Surrogate-model predictions

cubic BAs (F-43m), S substituting for As beside Ge in place of one B atom | ML-estimated HSE06 | complex binding energy for total charge 0 1.23 eV
rutile SnO2, Zr substituting for Sn with one Ga atom in place of a host Sn atom as its nearest neighbour | surrogate HSE06 | binding energy (positive if they attract) (Ga_Sn(-1) + Zr_Sn(0) → Ga_Sn–Zr_Sn(-1)) 0.1 eV
diamond-cubic Ge (Fd-3m), In on Ge's site next to interstitial Cu | surrogate HSE06 | binding energy (positive if they attract) (between neutral defects) 1.12 eV
4H-SiC (P63mc), nearest-neighbour configuration of a single Te atom replacing Si and substitutional As on the Si site | ML-predicted HSE06 | binding energy for E_F pinned at the valence band's top -0.92 eV
HfO2 (Pca21), Na atom at an interstitial site beside W replacing a Hf atom | ML-estimated HSE06 | pair binding energy at total charge 0 0.46 eV
β-Ga2O3, nearest-neighbor pair of Se in place of one O atom and Fe in place of one Ga atom | ML-HSE06 | binding energy of the complex formed via Fe_Ga(0) + Se_O(+4) → Fe_Ga–Se_O(+4) 0.21 eV
rutile GeO2, nearest-neighbour pair of one Y atom in place of a host Ge atom and a single Mo atom replacing Ge | ML-predicted HSE06 | equilibrium binding energy at the conduction band's bottom 0.22 eV
zinc-blende GaAs, C_As-W_Ga complex | ML-predicted HSE06 | binding energy (positive if they attract) (Fermi level at mid-gap) 0.44 eV
zinc-blende CdTe, substitutional Mn on the Cd site and B at a site normally held by Cd side by side | ML-HSE06 | E_B (neutral) 0.62 eV
hexagonal La2O3, Hf_La substitution beside B replacing a La atom | ML-estimated HSE06 | energy lowering upon pairing, B_La(-2) + Hf_La(0) → B_La–Hf_La(-2) 0.71 eV
B1 MgO, vacancy on the O site beside a vacant Mg site | surrogate HSE06 | binding energy (positive if they attract) (v_Mg(-2) + v_O(+2) → v_Mg–v_O(0)) 2.51 eV
wurtzite ZnO, interstitial H next to an extra, interstitial Li atom | surrogate HSE06 | fixed-charge binding energy for H_i(+1) + Li_i(+1) + 2 e⁻ → H_i–Li_i(0) -0.32 eV
α-quartz SiO2 (P3221), Sr_Si-V_Si complex | estimated HSE06 | pair binding energy (Sr_Si(-2) + v_Si(-2) → Sr_Si–v_Si(-4)) 0.32 eV
β-Si3N4 (P63/m), C in place of one Si atom next to a Mg_Si substitution | surrogate HSE06 | complex binding energy for total charge -4 -1.02 eV
hafnon, HfSiO4, Ge replacing a Si atom next to Y substituting for Hf | surrogate HSE06 | complex binding energy, Ge_Si(0) + Y_Hf(0) → Ge_Si–Y_Hf(0) 0.25 eV
C-type Y2O3, Mo on the Y site paired with a vacant O site | ML-predicted HSE06 | pair binding energy (Mo_Y(-1) + v_O(-1) → Mo_Y–v_O(-2)) 1.48 eV